KIrHCl6 [P1] by ML-r2SCAN+rVV10 -> electron effective mass m* 7.4 m_0
YIr(BO3)2 [R-3] by ML-r²SCAN -> electron effective mass m* 1.68 m_0
Ba16Sn6IrVO32 [P-1] by ML-r²SCAN -> electron effective mass m* 10.3 m_0
MgH2S2O8 [P21/c] by ML-r²SCAN -> electron effective mass m* 0.55 m_0